Estimates, from a fitted model

Columns: ML-estimated high-frequency dielectric constant; ML-estimated fundamental band gap [eV]; ML-estimated bulk modulus [GPa]
Ta2Cu0.05Ni0.95O5, 5.5, 2.4, 200
NdSrGaO4, 4.0, 4.8, 140
MgSnP2, 7.9, 1.9, 63
Bi0.08La0.92VO4, 4.2, 3.2, 110
K0.1Tl0.9Br, 4.8, 2.9, 19
NaTa2O5, 4.4, 3.7, 150
LiNbSiO5, 3.7, 4.4, 90
SeF6, 1.9, 6.8, 6.9
NCl5, 3.5, 3.3, 7.8
Cu2ZnSnS0.8Se3.2, 9, 1.1, 63
LuSc3Br3Cl9, 3.3, 4.6, 19
BaPrAlO4, 3.8, 5.5, 120
ordered Cs0.5Li0.5In3Se5, 5.8, 2.0, 24
Ta4BaO11, 4.6, 4.1, 170
MnP2, 18, 0.38, 140
I2O7, 3.9, 3.1, 28
Bi(InO2)3 (C2), 4.8, 2.8, 140
ordered SmGaTe2.5Se0.5, 9, 0.9, 40
Mn0.7Ni0.3Se, 11, 1.2, 53
K3Ba2I4Br3, 3.0, 5.3, 16
AsBiSe2S, 18, 0.78, 40
FeRhF6 (Immm), 3.3, 2.4, 31